Machine-learning estimates, not calculations

When the nearest-neighbour pair of Ca at a site normally held by Hf and Si occupying one O site in Hf0.5Zr0.5O2 in hafnia's polar orthorhombic form, with Hf and Zr in alternate (001) planes is calculated with ML-predicted HSE06, the association energy for Ca_Hf(-2) + Si_O(+6) → Ca_Hf–Si_O(+4) is 2.87 eV.
We ran surrogate HSE06 on the Mn_i defect and substitutional Sc on the Hf site side by side in polar orthorhombic HfO2 (remark: shallow levels aren't counted) and found that its distance of the +1/0 level below the conduction band is 3.01 eV.
When the Bi interstitial, q = +5 in Al2O3 (θ-phase) is calculated with ML-estimated r2SCAN, the migration barrier is 2.43 eV.
When the Al_Ce substitutional defect adjacent to one Mn atom in an interstitial position in ceria (CeO2) [Fm-3m] is calculated with estimated HSE06 (remark: shallow levels aren't counted), the ε(+1/0) − E_V is 2.49 eV.